## hexagonal OsTa₄C₃ [P6₃/mmc]
ML-r2SCAN results
shear modulus G: 158 GPa

## trigonal Sc₂Y₂C [P3̄m1]
ML-r2SCAN results
predicted energy gap: 0.00 eV

## film of YAg on SiGe(100)
ML-r2SCAN with HSE06 band edges results
remark: this method failed a lab check
n-type SBH: 0.27 eV

## tetragonal Ni₂GdAs₂ [I4/mmm]
ML-r2SCAN results
predicted energy gap: 0.00 eV

## SrY2Si3O10 [P21/m]
ML-HSE06 results
predicted energy gap: 6.69 eV

## tetragonal AlZn₂La₅ [I4/mcm]
ML-revTPSS results
predicted energy gap: 0.00 eV

## film of PtBi₂ on AlGaN₂(0001)
ML-r2SCAN with HSE06 band edges results
remark: this method failed a lab check
n-type SBH: 1.48 eV

## cubic Cu₄MgSb(111) slab [F4̄3m]
ML-r2SCAN results
work function φ: 4.44 eV

## monoclinic W₄Ga₇TiN₁₆ [P2₁/c]
ML-r2SCANh results
electronic contribution to the dielectric constant: 6.40

## tetragonal Ti₁₈BaN₁₈ [P4/mmm]
ML-r2SCAN results
predicted energy gap: 0.00 eV

## bilayer ZnGeS₃
ML-r2SCAN+rVV10 results
remark: this method failed a lab check
interlayer separation energy: 0.279 J/m²

## rhombohedral CuAc₂Se [R3̄m]
an ML model of the bands' velocities (r2SCAN, with PBEsol's spin-orbit correction) results
r2SCAN plasma frequency: 2.68 eV

## monoclinic Ta₄Sc₃YSr₈O₂₄ [Cc]
ML-r2SCAN results
electronic contribution to the dielectric constant: 4.25

## tetragonal LiGeBO₄ [I4̄], germanium-site aluminum
ML-HSE06 results
remark: further charges may be stable
acceptor ionization energy (1-/0): 1.33 eV

## W4CuSi7 [P4mm], (102) surface
ML-r2SCAN results
work function φ: 4.65 eV

## cubic GaZnScLa [F4̄3m]
ML-r2SCAN results
predicted energy gap: 0.00 eV

## NaNbCd2In6S9 [P-42m]
ML-r2SCAN results
ΔEf: -0.69 eV/atom

## CaNiSb [Pnma]
ML-r2SCAN results
shear modulus G: 41.9 GPa

## orthorhombic NaLaCO₃F₂ [Pnma]
ML-HSE06 results
electronic contribution to the dielectric constant: 2.56

## Fm-3m NiSi2(111) on R-3c AlF3(01-12)
ML-r2SCAN+rVV10 with HSE06 band edges results
remark: this method failed a lab check
n-type SBH: 2.49 eV

## orthorhombic La₂ZnTe₃ [P2₁2₁2]
ML-r2SCAN results
bulk resistivity at room temperature: 94 μΩ-cm

## monoclinic NiCu₂SiSeS₃(111) slab [Cm]
ML-r2SCAN+rVV10 results
E_surf: 0.70 J/m²

## β-YF3-structured YF₃(010)/CuPd(110) interface
ML-r2SCAN+rVV10 results
remark: this method failed a lab check
work of separation (WoS): 0.47 J/m²

## orthorhombic Al₃In₂ [Fdd2], single Al ↔ In site swap, charge: 0
ML-r2SCAN results
antisite pair formation energy (nearby sites): 0.11 eV

## hexagonal SnLiHf(112̄1) slab [P6̄2m]
ML-r2SCAN results
E_surf: 1.12 J/m²

## tetragonal Pt₄AgScMg₉Ba [I4/mmm]
ML-r2SCAN results
Drude plasma frequency: 3.84 eV

## film of ZrPt₃ on ZnSe(001)
ML-r2SCAN results
interfacial energy per unit area (γ_int): 1.16 J/m²

## KNaSb2Se4 [P2/c]
ML-HSE06 results
predicted energy gap: 1.45 eV

## orthorhombic In₄Cr₃Ca₂Si₂(011) slab [Pmmn]
ML-r2SCAN results
E_surf: 0.96 J/m²

## interface of AlSb with InP, (110) orientation, at the in-plane lattice constant of InP
ML-HSE06+SOC results
remark: this method failed a lab check
VBO (AlSb − InP): 0.95 eV

## triclinic N₁₈H₃₆Pd₂O₁₈S₆ [P1̄]
ML-r2SCAN+rVV10 results
incompressibility: 25.5 GPa

## P42/mnm MgF2(110) on Pm-3m Ti3AlN(100)
ML-r2SCAN+rVV10 results
remark: this method failed a lab check
work of interfacial separation: 0.97 J/m²